These calculated values have been blurred a little, so none is exact

crystal & space group & case & functional & remark & result \\
\hline
wurtzite GaN & - & O on N's site next to Sc on Ga's site & approximate HSE06 & - & binding energy of the pair in charge state +1 -0.16 eV \\
c-Si & - & Bi_Si-Si_i pair & approximate HSE06 & - & energy gain upon Bi_Si(0) + Si_i(-1) → Bi_Si–Si_i(-1) 0.83 eV \\
alpha-Al2O3 & R-3c & F on the O site paired with a Zn atom occupying an Al site & approximate HSE06 & - & binding energy of the complex formed via F_O(+1) + Zn_Al(0) → F_O–Zn_Al(+1) 0.11 eV \\
In0.5Ga0.5As, with In and Ga in alternate (001) planes (the real alloy is mostly random) & - & complex of the Ga vacancy and the Be-on-Ga substitution at nearest-neighbour separation & approximate HSE06 & Be_Ga–v_Ga(-1) can rearrange into a lower defect; Be_Ga–v_Ga can rearrange into a lower defect; v_Ga can rearrange into a lower defect & energy gain upon Be_Ga(-1) + v_Ga(-1) + h⁺ → Be_Ga–v_Ga(-1) -0.21 eV \\